Surrogate-model predictions

compound & symmetry & case & method & remark & result \\
\hline
corundum Al$_{2}$O$_{3}$ & - & tungsten diffusing interstitially, 6+ charge state & ML-predicted DFT (r2SCAN) & - & migration barrier 4.24 eV \\
baddeleyite-type HfO$_{2}$ & - & hydrogen interstitial defect paired with a carbon interstitial defect & estimated hybrid DFT (HSE06) & shallow levels aren't counted & (5+/3+) transition level above the valence band 2.35 eV \\
3C-SiC & F$\bar{4}$3m, cubic & nitrogen on the carbon site paired with gallium on the carbon site & estimated hybrid DFT (HSE06) & shallow levels aren't counted & (1+/0) donor level above the valence band 0.75 eV \\
wurtzite GaN & - & beryllium interstitial defect paired with sulfur on the nitrogen site & surrogate hybrid DFT (HSE06) & - & association energy (S$_\text{N}^{1+}$ + Be$_\text{i}^{2+}$ → (S$_\text{N}$-Be$_\text{i}$)$^{3+}$, isolated defects minus complex) -1.13 eV \\
alpha-quartz SiO2 & P3221 & Li on Si's site next to Nb on Si's site & estimated hybrid DFT (HSE06) & - & association energy (Li$_\text{Si}^{1+}$ + Nb$_\text{Si}^{1+}$ → (Li$_\text{Si}$-Nb$_\text{Si}$)$^{2+}$, isolated defects minus complex) 0.47 eV \\